crystal; theory; remark; n-type barrier height [eV]
Fm-3m TaC(100) on P21/m In6S7(001); ML-r2SCAN+rVV10 with HSE06 band edges; this method failed a lab check; 0.04
hexagonal molybdenum phosphide (10-10)/tetragonal magnesium bismuthate (100) interface; ML-r2SCAN+rVV10 with HSE06 band edges; this method failed a lab check; -0.92
Pm-3n Nb3Pt(111) on F-43m ZnS(111)B, fit 2; ML-r2SCAN+rVV10 with HSE06 band edges; this method failed a lab check; 1.44
hexagonal Ti2GaN (0001)/cubic cadmium telluride (110) interface; ML-r2SCAN+rVV10 with HSE06 band edges; this method failed a lab check; -0.17
cubic terbium arsenide (100)/cubic scandium oxide (110) interface; ML-r2SCAN+rVV10 with HSE06 band edges; "this method failed a lab check; 4f levels left out"; 1.87
hexagonal dysprosium (10-10)/cubic lithium antimonide (110) interface; ML-r2SCAN+rVV10 with HSE06 band edges; "this method failed a lab check; 4f levels left out"; 0.25
tetragonal iron platinum (001)/cubic aluminum phosphide (110) interface; ML-r2SCAN+rVV10 with HSE06 band edges; this method failed a lab check; 0.67
cubic niobium nitride (100)/trigonal lanthanum oxide (01-11) interface, lattice match 2; ML-r2SCAN+rVV10 with HSE06 band edges; this method failed a lab check; 1.38
monoclinic Co2Al9 (101)/cubic magnesium sulfide (100) interface; ML-r2SCAN+rVV10 with HSE06 band edges; this method failed a lab check; 1.15
cubic zirconium nitride (100)/rhombohedral aluminum fluoride (0001) interface; ML-r2SCAN+rVV10 with HSE06 band edges; this method failed a lab check; 2.37
cubic scandium trialuminide (100)/tetragonal silver aluminum sulfide (101) interface; ML-r2SCAN+rVV10 with HSE06 band edges; this method failed a lab check; 1.15
hexagonal Ti2InN (0001)/cubic boron phosphide (100) interface; ML-r2SCAN+rVV10 with HSE06 band edges; this method failed a lab check; 0.89